formula, method, remark, work of separation [J/m²]
Sn(100) on Ga2O3(100) (β-gallia structure), ML-r²SCAN+rVV10, this method failed a lab check, 0.41